Hf₆Mg₃ZnNiAu₂ (C2/m)
functional: ML-r2SCAN
universal anisotropy index A^U: 0.75

ScNbGe2 (Pmn21)
functional: ML-r²SCAN+rVV10
mass density: 6.64 g/cm³

Be₂Ge₂AsP₃ (C2), Ga_{Ge}
functional: ML-HSE06
remark: further charges may be stable
(0/+) thermodynamic transition level below the conduction band edge: 1.66 eV

Ba₄Sr₄PHAu₃N₃ (R3)
functional: ML-r²SCAN shifted to the HSE06 gap
linear absorption coefficient (direct transitions, 589 nm): 20.2 per μm

BaCo(SeO₃)₂ (C2/c)
functional: ML-r²SCAN+U
elastic stiffness constant C13: 31 GPa

CuCdCr4Se8 (F-43m)
functional: ML-r2SCAN
average phonon frequency ⟨ω⟩: 167 cm-1

Ru₅Au (Cmmm)
functional: ML-r2SCAN
logarithmic derivative of the magnetic moment with respect to volume: 7.11

BaSr₂CaSb₂O (I4mm)
functional: ML-r²SCAN+rVV10 shifted to the HSE06 gap
direct-transition absorption onset at α = 10 × 10⁴ cm⁻¹: 2.48 eV

interface between Bi(0001) and MnP-structured PdSi(111)
functional: ML-r²SCAN+rVV10
remark: this method failed a lab check
Wad (capped at 2γ_metal): 0.61 J/m2

K2Cr2SiGeO8 (P21)
functional: ML-r²SCAN+U shifted to the HSE06 gap
V-number: 44.9

YZn₂GaGe (Imm2)
functional: ML-r2SCAN
interconnect figure of merit ρλ: 23.7 ×10⁻¹⁶ Ω m²

Ag₃BiSe₂ (Immm)
functional: ML-r2SCAN
DOS at EF: 0.192 per eV per atom